Machine-learning estimates, not calculations

{"formula": "rhombohedral Al2O3(01-12) covered by tetragonal Ta5Ge3(110)", "xc": "surrogate r2SCAN+rVV10", "remark": "this method failed a lab check: work of separation", "work of separation [J/m²]": 1.9}